Compound  Symmetry  System  Method  Remark  Result
amorphous Si89P6Mg5 oxide  -  -  ML-r2SCAN+rVV10  a learned potential made the glass  Young's modulus E 68 GPa
YPt3/boron arsenide (110) Schottky junction  -  -  ML-r2SCAN with HSE06 band edges  this method failed a lab check  n-type barrier height 1.52 eV
hexagonal SrLaCu4 intermetallic  P6/mmm  Cu hopping between interstitial positions, path: the easiest  ML-r2SCAN on a learned potential's paths  -  migration energy barrier 0.24 eV
trigonal potassium cadmium scandium telluride KCd4ScTe6  P-3m1  Cd hopping between interstitial positions, ion charge: 1, path: the easiest  ML-HSE06 on a learned potential's paths  -  migration energy barrier 0.53 eV